Surrogate-model predictions

compound & method & remark & work of separation W_sep [J m⁻²] \\
\hline
MnTe (0001) (P6_3/mmc) on top of CuI (10-10) (P6_3mc) & ML-r2SCAN+rVV10 & - & 0.52 \\
V (110) (Im-3m) on top of TbMg (110) (Pm-3m) & ML-r2SCAN+rVV10 & - & 2.83 \\
C2/c BiO2(111) on P2/c InNbO4(110) & ML-r2SCAN+rVV10 & - & 1.35 \\
Ti (0001) (P6_3/mmc) on top of V3Ge (111) (Pm-3n) & ML-r2SCAN+rVV10 & - & 4.38 \\
Pmmn TaNi3(010) on I4/mmm NbPd3(001) & ML-r2SCAN+rVV10 & - & 4.87 \\
R-3m NaInSe2(11-20) on Cmc21 BaMgF4(010) & ML-r2SCAN+rVV10 & - & 0.57 \\
Pt2Si (100) (I4/mmm) on top of Nb2O5 (001) (C2/c) & ML-r2SCAN+rVV10 & this method failed a lab check: work of separation & 0.73 \\
Ti (10-10) (P6_3/mmc) on top of InTe (111) (Fm-3m) & ML-r2SCAN+rVV10 & - & 2.91 \\
P6/mmm YGa2(10-11) on Fm-3m Ac(110) & ML-r2SCAN+rVV10 & - & 1.91 \\
Ir (110) (Fm-3m) on top of NiSi2 (110) (Fm-3m) & ML-r2SCAN+rVV10 & - & 5 \\
Ta2C (01-11) (P-3m1) on top of ZrW2 (110) (Fd-3m) & ML-r2SCAN+rVV10 & - & 4.36 \\
P6422 TaSi2(0001) on P-3m1 MgO2H2(0001) & ML-r2SCAN+rVV10 & this method failed a lab check: work of separation & 0.46 \\
YIr2 (111) (Fd-3m) on top of PrHg (111) (Pm-3m) & ML-r2SCAN+rVV10 & - & 3.99 \\
Sn (110) (I4_1/amd) on top of SiSe2 (110) (Ibam) & ML-r2SCAN+rVV10 & this method failed a lab check: work of separation & 0.24 \\
R-3c IrF3(10-14) on I-42d SiO2(001) & ML-r2SCAN+rVV10 & - & 2.27 \\
Pd (001) deposited on Si-terminated Mo3Si (110) & ML-r2SCAN+rVV10 & this method has passed no lab check, and failed one on pairs that react & 4.3 \\